Estimates, from a fitted model

For each compound: ML-estimated band gap [eV]; ML-estimated formation enthalpy [eV/atom]; ML-estimated mean atomic volume [Å³]; ML-estimated bulk modulus [GPa]
Ge0.2Te0.1Pb0.8Se0.9 0.39 -0.43 28 42.1
InSbSe3 1.24 -0.41 26 33.5
Na2KAs 1.02 -0.53 26 24.0
Ge2Ru 0.36 -0.27 15.3 169
Zn0.9Cd0.1Se 2.52 -0.85 23 63
La3.4Sm0.6Ti3O12 3.91 -3.65 12.4 159
Ba1.96Sr0.04YInSe5 2.31 -1.84 30 43.5
Co0.69Ni0.31TiO3 2.21 -2.49 10.3 179